1. Rb2CrSe2 (Immm), Se on Cr's site: ML-r2SCAN with HSE06 band edges (remark: further charges may be stable) (+/0) thermodynamic transition level above the valence band edge 0.43 eV
2. RbBe2Zn8P7 (P-1, triclinic), phosphorus-on-rubidium antisite: ML-HSE06 (remark: further charges may be stable) (+/0) thermodynamic transition level above the valence band edge 0.30 eV
3. BeSnAsN (I2_12_12_1, orthorhombic), missing nitrogen atom: ML-DD-RSH-CAM (remark: further charges may be stable) (+/0) thermodynamic transition level above the valence band edge 0.96 eV
4. Sr2Bi2O5 (P2_1/m, monoclinic), bromine-for-oxygen substitution: ML-HSE06 (remark: further charges may be stable) (+/0) thermodynamic transition level above the valence band edge 2.72 eV
5. Al2Mo3O12 (Pbcn), interstitial Li: ML-HSE06 (remark: further charges may be stable) (+/0) thermodynamic transition level above the valence band edge 4.26 eV
6. BaAc2GeSe2 (P6_3/mmc, hexagonal), germanium-on-barium antisite: ML-r2SCAN with HSE06 band edges (remark: further charges may be stable) (+/0) thermodynamic transition level above the valence band edge 0.22 eV
7. WO3 (Pna2_1, orthorhombic), interstitial hydrogen atom: ML-r2SCAN with HSE06 band edges (remark: further charges may be stable) (+/0) thermodynamic transition level above the valence band edge 3.06 eV
8. Y3GaN4 (Pa-3, cubic), interstitial yttrium: ML-r2SCAN with HSE06 band edges (remark: further charges may be stable) (+/0) thermodynamic transition level above the valence band edge 1.88 eV
9. Ag2ScInO4 (P-3m1, trigonal), cadmium-for-silver substitution: ML-HSE06 (remark: further charges may be stable) (+/0) thermodynamic transition level above the valence band edge 2.01 eV
10. Ca5Ga6O14 (Cmc21), Au on Ga's site: ML-HSE06 (remark: further charges may be stable) (+/0) thermodynamic transition level above the valence band edge 1.46 eV
11. ScIn(AsO4)2 (I-4m2), N on O's site: ML-r2SCAN with HSE06 band edges (remark: further charges may be stable) (+/0) thermodynamic transition level above the valence band edge 1.49 eV
12. RaNiO3 (R-3m, rhombohedral), chlorine-for-oxygen substitution: ML-r2SCAN with HSE06 band edges (remark: further charges may be stable) (+/0) thermodynamic transition level above the valence band edge 1.59 eV
13. RbAuSe (Cmcm, orthorhombic), interstitial hydrogen atom: ML-r2SCAN+rVV10 with HSE06 band edges (remark: further charges may be stable) (+/0) thermodynamic transition level above the valence band edge 1.08 eV
14. SrHfSnS5 (P21/c), Zr on Hf's site: ML-DD-RSH-CAM (remark: further charges may be stable) (+/0) thermodynamic transition level above the valence band edge 0.27 eV
15. ordered MgSe0.75S0.25 (Pmn2_1, orthorhombic), aluminum-for-magnesium substitution: ML-r2SCAN+rVV10 with HSE06 band edges (remark: further charges may be stable) (+/0) thermodynamic transition level above the valence band edge 3.62 eV
16. Sr3(PO4)2 (R-3m), Br on O's site: ML-r2SCAN with HSE06 band edges (remark: further charges may be stable) (+/0) thermodynamic transition level above the valence band edge 4.87 eV